| Compound | Space group | System | Functional | Remark | Result |
|---|---|---|---|---|---|
| Ca₅Y₂O₈ | C2/m | N_O center | ML-HSE | further charges may be stable | (0/+1) level relative to the valence band maximum 1.2 eV |
| Zn2Nb4SnGe3 | P-4m2 | - | ML-r²SCAN | - | bulk modulus B 146 GPa |
| ordered Sr₀.₅Ca₀.₅SiC₃ | P31m | - | ML-r²SCAN | - | bulk modulus B 112 GPa |
| SrMg₃Si₃Ge₄N₁₂ (111) surface | P1̄ | - | ML-r²SCAN | - | ionization potential 4.3 eV |
| amorphous Pb₀.₆₂W₀.₃₈Ox | - | - | ML-r2SCAN with HSE06's shift | a learned potential made the glass; this method failed a lab check | estimated optical gap E_opt from Tauc extrapolation 3.7 eV |
| amorphous Y₀.₆₉Zr₀.₁₆Hf₀.₀₉Ta₀.₀₆Ox | - | - | ML-r2SCAN+rVV10 | a learned potential made the glass | ρ 5.9 g/cc |
| Cu₆AlTa₇O₂₂ | Pc | - | ML-HSE | - | estimated band gap 2.7 eV |
| Ti₂AlC/3C-SiC (110) interface | - | - | ML-r²SCAN | - | γ_int 0.5 J m⁻² |
| yttrium oxyfluoride (0001) covered by zinc (0001) | - | - | ML-r2SCAN+rVV10 | this method failed a lab check | separation work 0.4 J m⁻² |
| Ba₃Pt₂Sn₄ | C2/m | - | ML-r²SCAN | - | average linear thermal expansion coefficient at 300 K 14 10⁻⁶/K |
| KLiSrO₂ | C2/m | - | ML-r²SCAN | - | m_h* 6 m0 |
| Mg₈Fe₄Co₃As₆P₂Ru | P1 | - | ML-r²SCAN | - | ħω_p 1.3 eV |